Estimates from a network trained on simulations for materials that may not exist (not first-principles results).

When In0.25Al0.1875Ga0.5625N/AlN on ZnO(0001) is calculated with ML-HSE06 + SOC (remark: this method failed a lab check), the valence band step from AlN to In0.25Al0.1875Ga0.5625N is 0.49 eV.
We ran ML-r2SCAN+rVV10 with HSE06 band edges on Ni on Cd's site in Cd4SeS3 (space group R3m) (remark: further charges may be stable) and found that its acceptor level (0/-) above E_v is 1.78 eV.
We ran an ML model of a dielectric-dependent hybrid + SOC on a LaAlO3/PbZrO3 heterostructure, coherently strained to (001)-oriented BaTiO3 (remark: this method failed a lab check) and found that its valence band step from PbZrO3 to LaAlO3 is -0.71 eV.
We ran ML-r2SCAN+rVV10 with HSE06 band edges on Fd-3m Ge(110) on P63/mmc WSe2(0001) and found that its valence band step from WSe2 to Ge is 0.54 eV.
We ran ML-r²SCAN on the (001) surface of Na2PbPuS4 (space group P-1) and found that its surface energy per unit area is 0.30 J/m2.
We ran ML-r2SCAN+rVV10 on Pt (001)/anti-rutile-type Ti2N (111) (remark: this method failed a lab check) and found that its W_sep is 4.70 J/m2.
When the TiB (101)/CuInSe2 (101) contact is calculated with ML-r2SCAN+rVV10 with HSE06 band edges (remark: this method failed a lab check), the electron barrier height is -0.02 eV.
When MnFeSi4O10 (space group P4/ncc) is calculated with ML-r2SCAN+U, the ΔE_f is -2.77 eV atom⁻¹.
We ran ML-r2SCAN+rVV10 on Pnma NiSi(001) on I-42d CuGaSe2(110) (remark: this method failed a lab check) and found that its W_sep is 1.33 J/m2.
We ran ML-r²SCAN on Hf4Ti4Si7Ge (space group P21/c) and found that its modulus of elasticity in shear is 102 GPa.
We ran ML-r²SCAN on Ir4Mg (space group Fmmm) and found that its bulk modulus K is 270 GPa.
When non-crystalline Sb23As13S59Te5 is calculated with ML-r2SCAN+rVV10 (remark: a learned potential made the glass), the Young's modulus of elasticity is 18.1 GPa.
We ran ML-r2SCAN+rVV10 with HSE06 band edges on 1L-MoTe2/Re (0001) (remark: this method failed a lab check) and found that its electron barrier height is 0.60 eV.
When a neutral Ho vacancy in AcHo7Te20O52 (space group P-1) (Ho-rich) is calculated with ML-r2SCAN+rVV10, the ΔE_f is 12.98 eV.
When CoInGa2 (space group Cmcm) is calculated with ML-r²SCAN, the ΔE_f is -0.05 eV atom⁻¹.
We ran ML-r2SCAN+rVV10 with HSE06 band edges on P on Ge's site in Cu2CdGeTe2Se2 (space group Fmm2) (remark: further charges may be stable) and found that its donor level (+/0) above E_v is 0.57 eV.
We ran ML-r²SCAN on LiCrAgSb2SeO12 (space group P-31c) and found that its total (electronic + ionic) dielectric constant is 16.5.
We ran ML-HSE06 + SOC on Al0.5625Ga0.4375As/Zn0.4375Cd0.1875Mg0.375S0.625Se0.375 on GaAs(001) (remark: this method failed a lab check) and found that its conduction band step from Al0.5625Ga0.4375As to Zn0.4375Cd0.1875Mg0.375S0.625Se0.375 is -0.40 eV.
We ran ML-r2SCANh on Ti2Si25N36 (space group R3) and found that its predicted band gap E_g is 3.15 eV.
When NH4TiH2NS2 (space group Cc) is calculated with ML-r2SCAN+rVV10, the m_h is 1.87 m0.
When Sc6In2Ga5Pd5Pt6 (space group Pmm2) is calculated with ML-HSE06, the predicted band gap E_g is 0.00 eV.
When La8RuRh5 (space group I-4) is calculated with ML-r²SCAN, the plasma energy is 2.17 eV.
We ran ML-r²SCAN on Sc on a SiO2 substrate (remark: a learned potential made the glass) and found that its unrelaxed work of adhesion is 4.06 J/m2.
When crystalline NbWC2 on a HfSiO4 substrate, with 4.5 O/nm² at the interface is calculated with ML-r²SCAN (remark: a learned potential made the glass), the unrelaxed work of adhesion is 1.55 J/m2.